Machine-learning estimates, not calculations

| compound | symmetry | system | functional | remark | result |
|---|---|---|---|---|---|
| polar orthorhombic HfO2 | - | Cu on Hf's site next to a vacancy of Hf | ML-HSE06 | - | charge-neutral pair binding energy 1.36 eV |
| 3C-carborundum | #216 | complex of a vanadium dopant on a carbon site and a beryllium dopant on a silicon site | estimated HSE06 hybrid DFT | shallow levels aren't counted | charge-state transition level (0/−) under the CBM 0.85 eV |